Properties predicted by machine learning for real and hypothetical materials

compound, functional, remark, electron barrier from the first layer into the second [eV]
"AlAs/In0.625Al0.3125Ga0.0625P, pseudomorphic on GaAs(110)", ML-HSE06 + spin-orbit coupling, this method failed a lab check, 0.1
GaAs0.9375P0.0625/Al0.5625Ga0.4375As on ZnSe0.8125Te0.1875(110), ML-HSE06 + spin-orbit coupling, this method failed a lab check, 0.5
"GeSn (Sn fraction 0.125)/SiGe (Ge fraction 0.125), pseudomorphic on Ge0.9Sn0.1(001)", ML-HSE06 + spin-orbit coupling, this method failed a lab check, -0.5
"ZnMgS (Zn fraction 0.625)/HgSe, pseudomorphic on ZnSe0.9375Te0.0625(001)", ML-HSE06 + spin-orbit coupling, this method failed a lab check, -1.6
"In0.5625Al0.0625Ga0.375As/In0.1875Ga0.8125As0.625Sb0.375, pseudomorphic on InP(001)", ML-HSE06 + spin-orbit coupling, this method failed a lab check, 0.3
"In0.9375Ga0.0625As0.375P0.625/Zn0.1875Cd0.5Mg0.3125S0.4375Se0.5625, pseudomorphic on InP(001)", ML-HSE06 + spin-orbit coupling, this method failed a lab check, 0.3
"In0.75Al0.0625Ga0.1875As/InAlAs (In fraction 0.4375), pseudomorphic on ZnTe(001)", ML-HSE06 + spin-orbit coupling, this method failed a lab check, 0.6
InAs/In0.75Ga0.25As0.625P0.375 on In0.8125Al0.1875Sb(001), ML-HSE06 + spin-orbit coupling, this method failed a lab check, 0.1